## SrCdI4 (C2/m)
ML-r²SCAN + SOC results
spin-splitting coefficient α for conduction electrons: 0.0000 eV Å

## triclinic InBa6NF13 (P-1)
ML-r²SCAN + SOC results
spin-splitting coefficient α for conduction electrons: 0.0000 eV Å

## monoclinic Rb8Fr4Ge8I7Br21 (C2/m)
ML-r²SCAN + SOC results
spin-splitting coefficient α for conduction electrons: 0.0000 eV Å

## triclinic Ag3La4Ca3LiSrTe12 (P1)
ML-r²SCAN + SOC results
spin-splitting coefficient α for conduction electrons: 0.0790 eV Å

## C16H20BrNO2 (P-1)
ML-r²SCAN + SOC results
spin-splitting coefficient α for conduction electrons: 0.0000 eV Å

## triclinic barium hexafluoroantimonate (BaSb2F12) (P-1)
ML-r²SCAN + SOC results
spin-splitting coefficient α for conduction electrons: 0.0000 eV Å

## orthorhombic Y2Se2S (Ibam)
ML-r²SCAN + SOC results
spin-splitting coefficient α for conduction electrons: 0.0000 eV Å

## tetragonal RuSi2O6 (P4/mmm)
ML-r²SCAN + SOC results
spin-splitting coefficient α for conduction electrons: 0.0000 eV Å

## C3H12Ag2Cl2N6S3 (P2/c)
ML-r²SCAN + SOC results
spin-splitting coefficient α for conduction electrons: 0.0000 eV Å

## InPaO4 (P4/mmm)
ML-r²SCAN + SOC results
spin-splitting coefficient α for conduction electrons: 0.0000 eV Å

## monoclinic CaKGeS4 (P21/m)
ML-r²SCAN + SOC results
spin-splitting coefficient α for conduction electrons: 0.0000 eV Å

## cubic Fr2CdB2Pb2F14 (Pm-3m)
ML-r²SCAN + SOC results
spin-splitting coefficient α for conduction electrons: 0.0000 eV Å